Neural-network predictions (not simulated directly):

compound	space group	method	unscreened plasma frequency [eV]
ordered Y2Co2Mo0.5W0.5CSe6	Cm	ML-r2SCAN+rVV10	0.79